{"formula": "Cs2ReClF8", "sg": "Pbca", "xc": "ML-r²SCAN with spin–orbit coupling", "conduction spin splitting [meV]": 0.0}
{"formula": "RbAgGeF6", "sg": "P-31c", "xc": "ML-r²SCAN with spin–orbit coupling", "conduction spin splitting [meV]": 0.0}
{"formula": "Cs2CdGeO4", "sg": "Cmc21", "xc": "ML-r²SCAN with spin–orbit coupling", "conduction spin splitting [meV]": 0.0}
{"formula": "SrTi4(VO4)6", "sg": "R-3", "xc": "ML-r²SCAN with spin–orbit coupling", "conduction spin splitting [meV]": 0.0}
{"formula": "C10H15Br3O4", "sg": "Pc", "xc": "ML-r²SCAN with spin–orbit coupling", "conduction spin splitting [meV]": 0.3}
{"formula": "C16H15Rh3", "sg": "P-1", "xc": "ML-r²SCAN with spin–orbit coupling", "conduction spin splitting [meV]": 0.0}
{"formula": "Nd2TiVO6", "sg": "C2/c", "xc": "ML-r²SCAN with spin–orbit coupling", "conduction spin splitting [meV]": 0.0}
{"formula": "ordered Cs0.5Rb0.5TlS", "sg": "P-3m1", "xc": "ML-r²SCAN with spin–orbit coupling", "conduction spin splitting [meV]": 0.0}
{"formula": "Rb2Ca(SeO3)2", "sg": "R-3m", "xc": "ML-r²SCAN with spin–orbit coupling", "conduction spin splitting [meV]": 0.0}
{"formula": "N16H14O4", "sg": "P-1", "xc": "ML-r²SCAN with spin–orbit coupling", "conduction spin splitting [meV]": 0.0}
{"formula": "PdP2O6", "sg": "Pmna", "xc": "ML-r²SCAN with spin–orbit coupling", "conduction spin splitting [meV]": 0.0}
{"formula": "Cs4Zn(ClO4)2", "sg": "P-1", "xc": "ML-r²SCAN with spin–orbit coupling", "conduction spin splitting [meV]": 0.0}